These calculated values have been blurred a little, so none is exact

4H-silicon carbide (space group P6₃mc), Mg–Mg defect pair (Mg_Si–Mg_Si) by approximate DFT-HSE06 (remark: Mg_Si–Mg_Si can rearrange into a lower defect) -> E(-1/-2) - E_VBM 1.22 eV
α-quartz silicon dioxide (space group P3₂21), As–F defect pair (As_Si–F_O) by approximate DFT-HSE06 (remark: the host may rearrange around F_O(0)) -> association energy (isolated defects minus complex) for neutral pair from neutral constituents 5.36 eV
beta-Ga2O3 (space group C2/m), Hf on Ga's site next to Si on Ga's site by approximate DFT-HSE06 -> association energy (isolated defects minus complex) for (Hf_Ga-Si_Ga)⁺² formed from Hf_Ga⁺¹ + Si_Ga⁺¹ 0.31 eV
monoclinic zirconium oxide, Ge–Ti defect pair (Ge_Zr–Ti_Zr) by approximate DFT-HSE06 -> E_CBM - E(0/-2) 1.16 eV
ferroelectric orthorhombic hafnium dioxide, Al–Sr defect pair (Al_Hf–Sr_Hf) by approximate DFT-HSE06 (remark: the host may rearrange around Al_Hf–Sr_Hf(0)) -> association energy (isolated defects minus complex) for (Al_Hf-Sr_Hf)⁰ formed from Al_Hf⁰ + Sr_Hf⁰ 0.93 eV
alpha-aluminium oxide (space group R3̄c), N–Si defect pair (N_O–Si_Al) by approximate DFT-HSE06 -> E(+3/+2) - E_VBM 1.15 eV
C (space group Fd-3m), P on C's site next to interstitial H by approximate DFT-HSE06 -> E(+1/0) - E_VBM 1.32 eV
wurtzite ZnO (space group P63mc), N on O's site next to S on O's site by approximate DFT-HSE06 (remark: N_O–S_O can rearrange into a lower defect) -> E(+2/+1) - E_VBM -0.1 eV